Machine-learning estimates, not calculations

Pm-3m TbHg(110) on Fm-3m ThN(111) | estimated r2SCAN+rVV10 | work of separation per unit area 2.4 J/m^2
Co2MnAl(100) with a Mn3Ga(001) overlayer | estimated r2SCAN+rVV10 | work of separation per unit area 5 J/m^2
R-3m LiCoO2(10-14) on Pnma PrScO3(100) | estimated r2SCAN+rVV10 | work of separation per unit area 1.6 J/m^2
monoclinic MoO2(010) with a ZrIr3(100) overlayer | estimated r2SCAN+rVV10 | work of separation per unit area 2.7 J/m^2
OsSb2(101) with a SnO2(100) overlayer | estimated r2SCAN+rVV10 | work of separation per unit area 1.3 J/m^2
NbB(010) with a NiSb(10-10) overlayer | estimated r2SCAN+rVV10 | work of separation per unit area 2.9 J/m^2
R-3m Bi4Se3(0001) on R-3m RbSmS2(0001) | estimated r2SCAN+rVV10 (remark: this method failed a lab check: work of separation) | work of separation per unit area 0.3 J/m^2
CdCl2(0001) with a Ti2AlC(0001) overlayer | estimated r2SCAN+rVV10 (remark: this method failed a lab check: work of separation) | work of separation per unit area 2.2 J/m^2
RbLuSe2(0001) with a MnGa(001) overlayer | estimated r2SCAN+rVV10 (remark: this method failed a lab check: work of separation) | work of separation per unit area 0.3 J/m^2
NaRhO2(10-14) with a Sr3Ti2O7(001) overlayer | estimated r2SCAN+rVV10 | work of separation per unit area 1 J/m^2
P6222 NbGe2(0001) on R-3m Cs2O(0001) | estimated r2SCAN+rVV10 (remark: this method failed a lab check: work of separation) | work of separation per unit area 0.5 J/m^2
Cmcm ZrSi2(001) on C2/m TaSb2(10-1) | estimated r2SCAN+rVV10 | work of separation per unit area 1.2 J/m^2
Cmcm TlI(010) on Fm-3m Na2Se(110) | estimated r2SCAN+rVV10 | work of separation per unit area 0.4 J/m^2
Mg2GeO4(110) with a HoRh(110) overlayer | estimated r2SCAN+rVV10 (remark: this method failed a lab check: work of separation) | work of separation per unit area 2.8 J/m^2
CdTe(111)B with a PrHg(111) overlayer | estimated r2SCAN+rVV10 (remark: this method failed a lab check: work of separation) | work of separation per unit area 1.8 J/m^2
P-3m1 TiTe2(0001) on Fm-3m LuS(100) | estimated r2SCAN+rVV10 | work of separation per unit area 1 J/m^2
Ag(111) with an YIr2(110) overlayer | estimated r2SCAN+rVV10 | work of separation per unit area 2.6 J/m^2
Fm-3m TbAs(100) on P63mc CdS(10-10) | estimated r2SCAN+rVV10 (remark: this method failed a lab check: work of separation) | work of separation per unit area 0.7 J/m^2
Fddd TiGe2(001) on Fm-3m NdSe(100) | estimated r2SCAN+rVV10 | work of separation per unit area 1.6 J/m^2
Si(110) with a MnPd(001) overlayer | estimated r2SCAN+rVV10 (remark: this method failed a lab check: work of separation) | work of separation per unit area 3.6 J/m^2
rhombohedral InSe(0001) with a CoPt(101) overlayer | estimated r2SCAN+rVV10 (remark: this method failed a lab check: work of separation) | work of separation per unit area 0.7 J/m^2
Pd7Se2(10-1) with a CrO2(101) overlayer | estimated r2SCAN+rVV10 | work of separation per unit area 1.4 J/m^2
Fm-3m Cu(110) on Fm-3m YB12(110) | estimated r2SCAN+rVV10 | work of separation per unit area 3.3 J/m^2
SiC(110) (F-43m) with a TaB2(10-12) overlayer | estimated r2SCAN+rVV10 (remark: this method failed a lab check: work of separation) | work of separation per unit area 3.5 J/m^2